Estimates from a network trained on simulations

ML-r2SCAN on a learned potential's paths run on Ca2V2O7 (No. 55), calcium vacancy migration, ion charge: 2, path: the easiest finished: barrier height for migration = 1.2 eV